Machine-learning estimates for possibly hypothetical materials.

ThTe(110) on top of SrAgP(101̄0) was studied in ML-r2SCAN+rVV10 (remark: this method failed a lab check), where its interface separation energy equals 1.11 J m-2. Within ML-r2SCAN+rVV10, NbTe₂(201̄) on top of HfB₂(101̄1) (remark: this method failed a lab check) is found to have an interface separation energy of 1.07 J m-2. Ti₂N(110) on top of NiTiO₃(0001) was studied in ML-r2SCAN+rVV10 (remark: this method failed a lab check), where its interface separation energy equals 4.00 J m-2. Cu₁₅Si₄(100) on top of TiRu(110), fit 3 was studied in ML-r2SCAN+rVV10 (remark: this method failed a lab check), where its interface separation energy equals 3.78 J m-2. Within ML-r2SCAN+rVV10, FeAs₂(101) on top of RuTe₂(100) (remark: this method failed a lab check) is found to have an interface separation energy of 1.72 J m-2. Within ML-r2SCAN+rVV10, R-3c AlF3(0001) on Fd-3m Si(111), fit 2 (remark: this method failed a lab check) is found to have an interface separation energy of 1.22 J m-2. Within ML-r2SCAN+rVV10, RbLaS₂(101̄4) on top of AlTi₄N₃(0001) (remark: this method failed a lab check) is found to have an interface separation energy of 1.69 J m-2. Within ML-r2SCAN+rVV10, Ba₅Nb₄O₁₅(0001) on top of Nb₃Si₂(111), fit 2 (remark: this method failed a lab check) is found to have an interface separation energy of 1.57 J m-2. Within ML-r2SCAN+rVV10, cubic LaAlO₃(110) on top of Y₂GeO₅(201̄) (remark: this method failed a lab check) is found to have an interface separation energy of 1.60 J m-2. HfSe₃(101) on top of AlInN₂(100) [wurtzite (11-20)], fit 2 was studied in ML-r2SCAN+rVV10 (remark: this method failed a lab check), where its interface separation energy equals 0.81 J m-2. Within ML-r2SCAN+rVV10, RbBr(100) on top of hexagonal CdSe(101̄0) (remark: this method failed a lab check) is found to have an interface separation energy of 0.27 J m-2. SiC(110) [F4̄3m] on top of SeO₂(101) [P4₁2₁2] was studied in ML-r2SCAN+rVV10 (remark: this method failed a lab check), where its interface separation energy equals 1.95 J m-2. R-3m LaCuO2(01-12) on R-3m LiRhO2(0001) was studied in ML-r2SCAN+rVV10 (remark: this method failed a lab check), where its interface separation energy equals 0.91 J m-2. CaCl₂(010) on top of ZnSe(110) was studied in ML-r2SCAN+rVV10 (remark: this method failed a lab check), where its interface separation energy equals 0.41 J m-2. Fm-3m NaBr(110) on C2/m Hf2Te(100) was studied in ML-r2SCAN+rVV10 (remark: this method failed a lab check), where its interface separation energy equals 0.57 J m-2. Within ML-r2SCAN+rVV10, SrF₂(110) on top of InPO₄(011) (remark: this method failed a lab check) is found to have an interface separation energy of 0.80 J m-2. P63/mmc Sm(0001) on R-3m NiBr2(0001) was studied in ML-r2SCAN+rVV10 (remark: this method failed a lab check), where its interface separation energy equals 1.44 J m-2. LiCl(100) on top of Cu(100) was studied in ML-r2SCAN+rVV10 (remark: this method failed a lab check), where its interface separation energy equals 0.55 J m-2. Within ML-r2SCAN+rVV10, rock-salt NbN(100) on top of Cu₂CdGeS₄(110) (remark: this method failed a lab check) is found to have an interface separation energy of 0.91 J m-2. TaSb₂(001) on top of Pd₃B(010) was studied in ML-r2SCAN+rVV10 (remark: this method failed a lab check), where its interface separation energy equals 3.32 J m-2. RbCl(100) on top of AlN(101̄0) was studied in ML-r2SCAN+rVV10 (remark: this method failed a lab check), where its interface separation energy equals 0.61 J m-2. Within ML-r2SCAN+rVV10, trigonal GeO₂(101̄0) on top of NbO₂(100) (remark: this method failed a lab check) is found to have an interface separation energy of 2.26 J m-2. NiSi₂(111) on top of Ti₈C₅(0001) was studied in ML-r2SCAN+rVV10 (remark: this method failed a lab check), where its interface separation energy equals 4.05 J m-2. Within ML-r2SCAN+rVV10, Cu₃Al(001) on top of TiTc(100) (remark: this method failed a lab check) is found to have an interface separation energy of 4.03 J m-2. Within ML-r2SCAN+rVV10, TiGe₂(111) on top of CrCl₃(0001) (remark: this method failed a lab check) is found to have an interface separation energy of 0.25 J m-2. hexagonal YSi₂(101̄0) on top of t-HfO₂(001) was studied in ML-r2SCAN+rVV10 (remark: this method failed a lab check), where its interface separation energy equals 0.88 J m-2. Within ML-r2SCAN+rVV10, Rb₂CaH₄(001) on top of cubic C(100) (remark: this method failed a lab check) is found to have an interface separation energy of 0.74 J m-2. Within ML-r2SCAN+rVV10, I41/amd WB(112) on R3m BaTiO3(11-20) (remark: this method failed a lab check) is found to have an interface separation energy of 1.46 J m-2. Co₂MnGe(100) on top of NbSr₃(100) [Pm3̄m] was studied in ML-r2SCAN+rVV10 (remark: this method failed a lab check), where its interface separation energy equals 2.23 J m-2. TaSb₂(201̄) on top of ZrGe₂(010) was studied in ML-r2SCAN+rVV10 (remark: this method failed a lab check), where its interface separation energy equals 1.98 J m-2. BAs(111)B on top of Ag₃Sn(001) was studied in ML-r2SCAN+rVV10 (remark: this method failed a lab check), where its interface separation energy equals 1.60 J m-2. CoGe₂(201) on top of Bi₂MoO₆(100) was studied in ML-r2SCAN+rVV10 (remark: this method failed a lab check), where its interface separation energy equals 0.96 J m-2.